According to ML-RPBE, the (0001) surface of Au2GaTe6 (P-31m) has an energy of adsorption of OH (GGA-RPBE) of 0.81 eV.
According to ML-RPBE, the (101) surface of Cu14Bi7S11 (Pnma) has an O adsorption energy (RPBE) of 0.82 eV.
According to an ML model of the study of adsorption in HSE06+D4 (starting from r2SCAN+rVV10's structures), the (112) surface of Pd4Cu3In (P4/mmm) has an oxygen adsorption energy E_ads at the HSE06-D4 level of 1.24 eV.
At the ML-RPBE level, the cubic Pt-Fe-Sn compound Pt₂FeSn (111) surface (Fm3̄m) shows a H adsorption energy (RPBE) of -0.19 eV.
According to ML-RPBE, the (112) surface of Mg2AgSn2 (I41/amd) has a H adsorption energy (RPBE) of 0.08 eV.
At the ML-RPBE level, the orthorhombic Y-Zn compound Y₂Zn (210) surface (Pnma) shows a N adsorption energy (RPBE) of -2.35 eV.
At the ML-RPBE level, the (10-12) surface of YGaP (P63/mmc) shows a H adsorption energy (RPBE) of -0.27 eV.
At the ML-RPBE level, the tetragonal Pd-Zr-Ga compound Pd₂ZrGa (112) surface (I4/mmm) shows an energy of adsorption of CO (GGA-RPBE) of -1.13 eV.
According to ML-RPBE, the orthorhombic beryllium praseodymium nitride BePr₆N₄ (130) surface (Cmcm) has an O adsorption energy (RPBE) of -2.79 eV.
According to an ML model of the study of adsorption in HSE06 (starting from r2SCAN's structures), the hexagonal scandium iron telluride Sc₆FeTe₂ (101̄0) surface (P6̄2m) has a ΔE_S* (HSE06) of -3.64 eV.
At the ML model of the study of adsorption in HSE06 (starting from r2SCAN's structures) level, the orthorhombic Zr-Ir-Ca compound ZrIrCa (010) surface (Pnma) shows a ΔE_H* (HSE06) of -0.86 eV.
At the ML-r²SCAN level, the trigonal chromium tantalum nitride Cr₅TaN₆ (101̄0) surface (P3̄m1) shows an Ead of F using r²SCAN of -1.89 eV.